Calculated results with some random noise added

{"formula": "rock-salt TiN", "case": "vacancy-mediated indium diffusion on the titanium sublattice", "xc": "approximate r2SCAN meta-GGA", "Em (3D) [eV]": 3.38}
{"formula": "m-HfO2", "case": "tungsten-scandium pair (W_{Hf}–Sc_{Hf})", "xc": "approximate HSE06 hybrid DFT", "binding energy of the complex (positive means attraction) for (Sc_{Hf}-W_{Hf})^+2 from Sc_{Hf}^0 + W_{Hf}^+2 [eV]": 0.21}
{"formula": "cubic Sc2O3", "sg": "#206", "case": "magnesium-fluorine pair (Mg_{Sc}–F_{O})", "xc": "approximate HSE06 hybrid DFT", "remark": "a level of F_O–Mg_Sc(-2) may be missing", "binding energy of the complex (positive means attraction) for (F_{O}-Mg_{Sc})^-2 from F_{O}^-1 + Mg_{Sc}^-1 [eV]": -0.56}
{"formula": "α-quartz SiO2", "sg": "P3221", "case": "Ge on Si's site next to interstitial O", "xc": "approximate HSE06 hybrid DFT", "ε(+1/0) − Ev [eV]": 1.68}
{"formula": "zircon (ZrSiO4)", "case": "vacancy-aluminum pair (V_{O}–Al_{Si})", "xc": "approximate HSE06 hybrid DFT", "ε(+1/0) − Ev [eV]": 4.02}
{"formula": "fluorite-type NiSi2", "case": "vacancy-mediated indium diffusion on the nickel sublattice", "xc": "approximate r2SCAN meta-GGA", "remark": "In r2SCAN the search met a form with two or more host atoms on other elements' sites, 3.3 eV under the path's top", "Em (3D) [eV]": 3.74}
{"formula": "alpha-quartz GeO2", "sg": "P3121", "case": "Si on Ge's site next to a vacancy of Ge", "xc": "approximate HSE06 hybrid DFT", "remark": "the host may rearrange around Si_Ge–v_Ge(-2); Si_Ge–v_Ge can rearrange into a lower defect; v_Ge can rearrange into a lower defect", "binding energy of the complex (positive means attraction) for (Si_{Ge}-V_{Ge})^-2 from Si_{Ge}^0 + V_{Ge}^-2 [eV]": 0.16}
{"formula": "HfSiO4", "sg": "#141", "case": "nitrogen-lanthanum pair (N_{O}–La_{Hf})", "xc": "approximate HSE06 hybrid DFT", "ε(-1/-2) − Ev [eV]": 3}
{"formula": "fluorite-type CaF2", "case": "germanium hopping between interstitial positions, 2+ charge state", "xc": "approximate r2SCAN meta-GGA", "remark": "r2SCAN's barrier changed by -0.34 eV from the smaller supercell to the larger, so it may not be converged in the cell's size", "Em (3D) [eV]": 2.1}
{"formula": "bixbyite Y2O3", "case": "nitrogen-hafnium pair (N_{O}–Hf_{Y})", "xc": "approximate HSE06 hybrid DFT", "ε(+1/0) − Ev [eV]": 2.23}
{"formula": "zinc-blende AlAs", "case": "interstitial hydrogen atom", "xc": "approximate HSE06 hybrid DFT", "ε(+1/-1) − Ev [eV]": 0.96}
{"formula": "HfZrO4", "sg": "Pc", "case": "Mg on Hf's site next to interstitial H, an ordered alloy", "xc": "approximate HSE06 hybrid DFT", "Ec − ε(-1/-3) [eV]": 1.19}
{"formula": "ordered zinc-blende Si0.5Ge0.5", "case": "bromine hopping between interstitial positions, 1- charge state", "xc": "approximate r2SCAN meta-GGA", "Em (3D) [eV]": 1.07}
{"formula": "C", "sg": "Fd-3m", "case": "As on C's site next to N on C's site", "xc": "approximate HSE06 hybrid DFT", "binding energy of the complex (positive means attraction) for (As_{C}-N_{C})^+2 from As_{C}^+1 + N_{C}^+1 [eV]": -0.62}
{"formula": "α-Al2O3", "case": "fluorine-carbon pair (F_{O}–C_{O})", "xc": "approximate HSE06 hybrid DFT", "binding energy of the complex (positive means attraction) for (C_{O}-F_{O})^+2 from C_{O}^+1 + F_{O}^+1 [eV]": -0.45}
{"formula": "2H-WSe2", "case": "vacancy-chlorine pair (V_{Se}–Cl_{Se})", "xc": "approximate HSE06 hybrid DFT", "ε(0/-1) − Ev [eV]": 1.54}
{"formula": "fluorite-type CoSi2", "case": "vacancy-mediated titanium diffusion on the cobalt sublattice", "xc": "approximate r2SCAN meta-GGA", "Em (3D) [eV]": 2.97}
{"formula": "zinc-blende GaAs", "case": "vacancy-carbon pair (V_{As}–C_{As})", "xc": "approximate HSE06 hybrid DFT", "remark": "v_As can rearrange into a lower defect", "binding energy of the complex (positive means attraction) for (C_{As}-V_{As})^+2 from C_{As}^-1 + V_{As}^+3 [eV]": 0.82}
{"formula": "wurtzite GaN", "sg": "P63mc", "case": "Al on Ga's site next to Sc on Ga's site", "xc": "approximate HSE06 hybrid DFT", "binding energy of the complex (positive means attraction) for neutral pair from neutral constituents [eV]": -0.53}
{"formula": "bulk 2H-WS2", "case": "titanium hopping between interstitial positions, 2+ charge state, unpaired electrons: 2", "xc": "approximate r2SCAN meta-GGA", "remark": "r2SCAN's barrier changed by -0.15 eV from the smaller supercell to the larger, so it may not be converged in the cell's size", "migration energy for two-dimensional diffusion in the (0 0 1) plane [eV]": 0.95}
{"formula": "diamond-cubic Ge", "sg": "Fd-3m", "case": "N on Ge's site next to interstitial O", "xc": "approximate HSE06 hybrid DFT", "binding energy of the complex (positive means attraction) for EF at the VBM [eV]": 1.44}
{"formula": "wurtzite AlN", "sg": "P63mc", "case": "Ca on Al's site next to a vacancy of N", "xc": "approximate HSE06 hybrid DFT", "ε(+1/0) − Ev [eV]": 1.65}
{"formula": "monoclinic ZrO2", "sg": "#14", "case": "niobium-hafnium pair (Nb_{Zr}–Hf_{Zr})", "xc": "approximate HSE06 hybrid DFT", "Ec − ε(0/-1) [eV]": 0.05}
{"formula": "β-Si3N4", "case": "oxygen-vacancy pair (O_{i}–V_{Si})", "xc": "approximate HSE06 hybrid DFT", "remark": "v_Si–O_i(+2) can rearrange into a lower defect; v_Si–O_i can rearrange into a lower defect", "ε(+3/+2) − Ev [eV]": -0.42}
{"formula": "rock-salt MgO", "case": "vacancy-titanium pair (V_{Mg}–Ti_{Mg})", "xc": "approximate HSE06 hybrid DFT", "binding energy of the complex (positive means attraction) for (Ti_{Mg}-V_{Mg})^-1 from Ti_{Mg}^+1 + V_{Mg}^-2 [eV]": 1.43}
{"formula": "3C-GaP", "case": "nitrogen-magnesium pair (N_{P}–Mg_{Ga})", "xc": "approximate HSE06 hybrid DFT", "binding energy of the complex (positive means attraction) for neutral pair from neutral constituents [eV]": 1.33}
{"formula": "rhombohedral YOF", "case": "vacancy-mediated indium diffusion on the yttrium sublattice, 3- charge state", "xc": "approximate r2SCAN meta-GGA", "migration energy for two-dimensional diffusion in the (0 0 1) plane [eV]": 3.1}
{"formula": "Si-I", "case": "tin-carbon pair (Sn_{Si}–C_{Si})", "xc": "approximate HSE06 hybrid DFT", "binding energy of the complex (positive means attraction) for neutral pair from neutral constituents [eV]": 0.2}
{"formula": "cuprite Cu2O", "case": "hydrogen hopping between interstitial positions, 1+ charge state", "xc": "approximate HSE06 hybrid DFT", "Em (3D) [eV]": 0.22}
{"formula": "4H-SiC", "case": "boron-arsenic pair (B_{C}–As_{Si})", "xc": "approximate HSE06 hybrid DFT", "ε(+1/0) − Ev [eV]": -0.36}
{"formula": "zinc-blende CdTe", "sg": "F-43m", "case": "Ag on Cd's site next to a vacancy of Cd", "xc": "approximate HSE06 hybrid DFT", "remark": "Ag_Cd–v_Cd(-3) is lower with its parts further apart; Ag_Cd–v_Cd can rearrange into a lower defect", "ε(-2/-3) − Ev [eV]": 0.9}
{"formula": "β-Ga2O3", "case": "carbon hopping between interstitial positions, 4+ charge state", "xc": "approximate r2SCAN meta-GGA", "barrier to migration in the [0 1 0] direction [eV]": 1}